Estimates, from a fitted model

Columns: ML-estimated bulk modulus [gigapascals]; ML-estimated coefficient of linear thermal expansion [ppm/K]
Au<sub>0.5</sub>Pd<sub>0.5</sub>Te<sub>2</sub> = 52 12.9
NaSb<sub>12</sub>Ru<sub>4</sub> = 99 11.7
P4/nmm Li2MnSiO5 = 104 11.8
P6<sub>3</sub>/mmc Ti<sub>2</sub>TeC = 145 10.6
Mn2Br2O7 = 28.4 25.0
FeMg<sub>5</sub>O<sub>6</sub> = 163 11.0
tetragonal calcium cobalt iron arsenide (CaCoFeAs2) (I4/mmm) = 59 16.1
GeH<sub>2</sub> = 10.3 25.0
NiO<sub>7</sub>Si<sub>2</sub>Sr<sub>2</sub> = 105 10.3
Ta<sub>3</sub>Sb<sub>7</sub> = 110 9.0
PbAs2Er4 = 75 11.5
Sr0.997Al1.998Cr0.002Zn0.003O4 = 93 7.9
SnNb<sub>3</sub>Gd<sub>3</sub>O<sub>13</sub> = 150 7.9
TeGa<sub>0.01</sub>Ge<sub>0.99</sub> = 36.5 15.0
SnBaAs<sub>2</sub> = 42.5 10.7
Tl<sub>2</sub>Te<sub>5</sub> = 20.2 21.1